Approximate values from a learned model for materials that may not exist (not simulated directly)

With ML-r2SCAN, we obtain for BaMg5O20Si8Te2 [C2/m, No. 12] an electron effective mass of 0.54 electron masses.

Calculations on BrPSe [P2_1/c, No. 14] with ML-r²SCAN+rVV10 yield an electron effective mass of 0.92 electron masses.

Calculations on F6Fr2Hg [Fm-3m, No. 225] with ML-r2SCAN yield an electron effective mass of 12.6 electron masses.

With ML-r2SCAN, we obtain for GaLiSi [F-43m, No. 216] an electron effective mass of 0.30 electron masses.

With ML-r2SCAN, we obtain for β-BaCu4S3 an electron effective mass of 0.38 electron masses.

With ML-r²SCAN+rVV10, we obtain for Br2CdGe16H12O8 [P2/c, No. 13] an electron effective mass of 0.92 electron masses.

Calculations on C11H9NO4 [P2_1, No. 4] with ML-r²SCAN+U yield an electron effective mass of 7.9 electron masses.

With ML-r2SCAN, we obtain for Zr2TiO6 [P-31m] an electron effective mass of 2.00 electron masses.

Calculations on Ag4S9Sn2Sr2Zn [I222, No. 23] with ML-r2SCAN yield an electron effective mass of 0.268 electron masses.

Calculations on F5Rb2Sb [Pbcm, No. 57] with ML-r²SCAN+rVV10 yield an electron effective mass of 1.25 electron masses.

Calculations on Ga2GeMgO6 [Imma, No. 74] with ML-r2SCAN yield an electron effective mass of 0.30 electron masses.

Calculations on Na5MnS4 [Pmmn] with ML-r²SCAN+rVV10 yield an electron effective mass of 3.4 electron masses.

Calculations on Nb2O20Ta3V3 [P-1, No. 2] with ML-r²SCAN+rVV10 yield an electron effective mass of 0.96 electron masses.

Calculations on La2O6W [P2/c, No. 13] with ML-r2SCAN yield an electron effective mass of 4.3 electron masses.

Calculations on C4H5CdN3O6 [P2_1/c, No. 14] with ML-r2SCAN yield an electron effective mass of 9.0 electron masses.

With ML-r2SCAN, we obtain for AlLi7Nb2O10 [P-1, No. 2] an electron effective mass of 1.97 electron masses.

With ML-r²SCAN+rVV10, we obtain for CsNaTeCl6 [P312] an electron effective mass of 2.50 electron masses.

Calculations on C4H2N2O2SK2 [P2_1/c, No. 14] with ML-r²SCAN+rVV10 yield an electron effective mass of 5.9 electron masses.

Calculations on C18H8F6N2 [P2_1/c, No. 14] with ML-r²SCAN+rVV10 yield an electron effective mass of 4.9 electron masses.

With ML-r²SCAN+rVV10, we obtain for C4H8B8N2 [C2/c, No. 15] an electron effective mass of 4.2 electron masses.

With ML-r²SCAN+rVV10, we obtain for BrO4PbTc [C2/m, No. 12] an electron effective mass of 2.74 electron masses.

Calculations on BrCoLiO4Pa [P-1, No. 2] with ML-r²SCAN+U yield an electron effective mass of 15.1 electron masses.

Calculations on Br12Ca7Te [I-43m, No. 217] with ML-r²SCAN+rVV10 yield an electron effective mass of 0.70 electron masses.

With ML-r2SCAN, we obtain for Zr3PuO8 [F222] an electron effective mass of 19.9 electron masses.